Estimated by a model fitted to DFT

compound	functional	remark	work of separation [J/m²]
P63/mmc Os(0001) on Pm-3m FeNi3(111)	surrogate r²SCAN+rVV10	-	5.11
InSb(100) [F-43m] on AgGaTe2(101) [I-42d]	surrogate r²SCAN+rVV10	-	0.61
HfGe2(010) [Cmcm] on As2O5(100) [P212121]	surrogate r²SCAN+rVV10	this method failed a lab check: work of separation	3.33
VTc(110) [Pm-3m] on CuAl(001) [C2/m]	surrogate r²SCAN+rVV10	-	3.99
NbP(001) [I41md] on Nb21S8(100) [I4/m]	surrogate r²SCAN+rVV10	-	4.18
P-6m2 WN(10-10) on Immm Ti3B4(001)	surrogate r²SCAN+rVV10	-	3.32
P63/mmc Co(0001) on Fm-3m ThSe(100)	surrogate r²SCAN+rVV10	-	2.71
Pm-3m FeNi3(111) on Pm-3m ZrIr3(111)	surrogate r²SCAN+rVV10	-	4.55
NiSb2(010) [Pnnm] on Ba3P4(010) [Fdd2]	surrogate r²SCAN+rVV10	this method failed a lab check: work of separation	0.87
Ca(111) on Na2O(110) (antifluorite structure)	surrogate r²SCAN+rVV10	this method failed a lab check: a work of adhesion's change between two substrates	1.05
P42/mnm V8N(110) on P63/mmc AgAlO2(10-10)	surrogate r²SCAN+rVV10	this method failed a lab check: work of separation	3.25
AlB2(0001) [P6/mmm] on Cd(0001) [P63/mmc]	surrogate r²SCAN+rVV10	-	1.14
P21/m NbSe3(001) on Cmc21 Sr2Nb2O7(010)	surrogate r²SCAN+rVV10	this method failed a lab check: work of separation	0.33
TlAlF4(001) [P4/mmm] on CdSe(11-20) [P63mc]	surrogate r²SCAN+rVV10	-	0.31
NbC(100) [Fm-3m] on TaNi2(001) [I4/mmm]	surrogate r²SCAN+rVV10	-	4.25
Pt2Te3(0001) [R-3m] on RbTmS2(0001) [R-3m]	surrogate r²SCAN+rVV10	this method failed a lab check: work of separation	0.29
Sc3InN(110) [Pm-3m] on TiO(001) [C2/m]	surrogate r²SCAN+rVV10	-	2.38
TmIn3(110) [Pm-3m] on V5Si3(110) [I4/mcm]	surrogate r²SCAN+rVV10	-	2.76
Bi2O3(010) [P21/c] on LaNbO4(010) [C2/c]	surrogate r²SCAN+rVV10	-	0.5
SrMg2Bi2(0001) [P-3m1] on InP(111)B [F-43m]	surrogate r²SCAN+rVV10	-	1.24
Hf-terminated orthorhombic perovskite-type SrHfO3(101)–Pb(001) interface	surrogate r²SCAN+rVV10	this method failed a lab check: a work of adhesion's change between two substrates	0.66
Ti3InN(110) [Pm-3m] on ZnF2(110) [P42/mnm]	surrogate r²SCAN+rVV10	this method failed a lab check: work of separation	2.19
Ir(100) [Fm-3m] on CuRhO2(10-14) [R-3m]	surrogate r²SCAN+rVV10	this method failed a lab check: work of separation	2.97
Cmc21 Bi2SiO5(100) on Pnma Ba3GeO(010)	surrogate r²SCAN+rVV10	-	1.3
HfO2(−111) (baddeleyite type)–CuPd(110) interface	surrogate r²SCAN+rVV10	this method failed a lab check: a work of adhesion's change between two substrates	1.24
I4/mmm Gd2BiO2(103) on I4/m Hf5Te4(110)	surrogate r²SCAN+rVV10	-	1.13
Be(0001) [P63/mmc] on Cr5B3(001) [I4/mcm]	surrogate r²SCAN+rVV10	-	5.27
ZrSi(010) [Cmcm] on Ti3B4(001) [Immm]	surrogate r²SCAN+rVV10	-	2.96
La2O2S(01-11) [P-3m1] on CaZn2P2(10-11) [P-3m1]	surrogate r²SCAN+rVV10	-	1.21
NdB6(111) [Pm-3m] on Zr(0001) [P63/mmc]	surrogate r²SCAN+rVV10	-	3.28
Ti3Se4(11-20) [P63/m] on MoO2(100) [P42/mnm]	surrogate r²SCAN+rVV10	-	0.81
RhTe(10-10) [P63/mmc] on FeRh(100) [Pm-3m]	surrogate r²SCAN+rVV10	-	2.65